# Learned estimates of DFT results for possibly hypothetical materials

ML-r²SCAN run on HfPtGa in P4₁, no. 76 finished: plasma frequency = 1.8 eV
ML-r²SCAN+rVV10 run on amorphous As25Ga26Se33S16 (remark: a learned potential made the glass) finished: density = 4.4 g/cm³